# Estimates from a network trained on simulations for known or invented materials (not first-principles results)

Ta3TiAl8 (R3m) by ML-r2SCAN -> shear modulus 106 GPa
crystalline NbTc on amorphous ZrO2 by ML-r2SCAN (remark: a learned potential made the glass; this method failed a lab check) -> effective work function 3.89 eV
Sc5TcW4C9 (Pm) by ML-r2SCAN -> shear modulus 158 GPa
Ga₀.₀₇Si₀.₂₅Se₀.₆₈ glass by an ML model of a learned potential -> density 3.35 g/cm³
Li2SnF6 (P42/mnm), (101) surface, from the bulk band edges by ML-HSE06 -> ionization potential 10.89 eV
Ge₀.₃₆Sb₀.₁O₀.₅₄ glass by ML-r²SCAN+rVV10 (remark: a learned potential made the glass) -> density 4.74 g/cm³
P63/mmc BN(0001) on P4/nmm LaCuOSe(102) by ML-r²SCAN+rVV10 (remark: this method failed a lab check) -> work of separation 0.43 J/m²
a-AlO₀.₃₃N₀.₇₈/4H-SiC interface by ML-r²SCAN with hybrid band edges (remark: a learned potential made the glass; this method failed a lab check) -> electron barrier 0.34 eV
Zn₃Be₂Mn₃TeS₇ (C2, no. 5) by ML-GW (G0W0@r²SCAN) -> predicted band gap 3.32 eV
TiV5Mn6 (Cmmm) by ML-r2SCAN -> plasma frequency 4.33 eV
ordered In₀.₅Ga₀.₅P (I4̄2d, no. 122), O dopant on a P site, in the growth that favours it most by ML-r²SCAN with HSE06 band edges (remark: further charges may be stable) -> formation energy with Fermi level in mid gap 1.83 eV
Cu₅ThGe (Pnma, no. 62), (103) surface by ML-r²SCAN+rVV10 -> surface energy 1.83 J/m²
MnCl₂·H₂O (Pnma, no. 62), (120) surface by ML-RPBE -> adsorption energy of CO by RPBE -0.04 eV
monolayer WSSe (S side down) on TaN(100) by ML-r²SCAN+rVV10 with HSE06 band edges (remark: this method failed a lab check) -> electron barrier 0.42 eV
RbLaS₂(0001) deposited on LaMg₃(100) by ML-r²SCAN+rVV10 (remark: this method failed a lab check) -> work of separation 0.19 J/m²
TmErTe₂HSe (P2₁/c, no. 14) by ML-r2SCAN -> static dielectric constant 17.7
BiLaLi₂S (R3̄m, no. 166), neutral vacant S site, S-rich by ML-r²SCAN+D4 -> formation energy 5.17 eV
Lu₄As₂O₉ (P1, no. 1), vacant Lu site by ML-HSE06 (remark: further charges may be stable) -> transition level above valence band (0/-1) 1.11 eV
scandium niobate (P2/c, no. 13), O vacancy diffusion, ion charge: -2, path: the easiest by ML-HSE06 on a learned potential's paths -> migration barrier 1.03 eV
non-crystalline Cu₀.₃₇Zr₀.₂₄Fe₀.₂₄P₀.₁₅ by ML-r2SCAN (remark: a learned potential made the glass) -> density 7.29 g/cm³
RuRbKCl₅F (P4̄, no. 81) by ML-r²SCAN+rVV10 -> hole mass 8.5 m_e
PtPr (Cmcm, no. 63), (100) surface by ML-r2SCAN -> work function 2.99 eV
ErPt3 on Ge(001) by ML-r2SCAN -> interface energy 0.22 J/m²
Re₂Ta₃B₂ (Cmmm, no. 65) by ML-r2SCAN -> resistivity at 300 K 16.4 μΩ cm
Ag(111) on Li-ended LiAlO2(101) (γ-LiAlO2 structure) by ML-r²SCAN+rVV10 with HSE06 band edges -> electron barrier 3.13 eV
distrontium silicide (C2/m, no. 12) by ML-HSE06 -> predicted band gap 0.00 eV
MgSn2 (Fd-3m), (311) surface by ML-r2SCAN -> surface energy 0.39 J/m²
amorphous ZrNbO<sub>x</sub> (Zr:Nb = 52:48) by ML-r2SCAN (remark: a learned potential made the glass) -> static dielectric constant 23.4
Sn₃Y₃K₂P₂F₂₇ (P222, no. 16) by ML-r2SCAN -> predicted band gap 4.81 eV
AlTi₃C (Pm3̄m, no. 221) by ML-PBEsol -> shear modulus 102 GPa
F-43m CdSe(100) on Fm-3m Ba2MgWO6(110) by ML-r²SCAN+rVV10 (remark: this method failed a lab check) -> work of separation 0.64 J/m²
YB₆(111) with a Rh(111) overlayer by ML-r²SCAN+rVV10 (remark: this method failed a lab check) -> work of separation 3.51 J/m²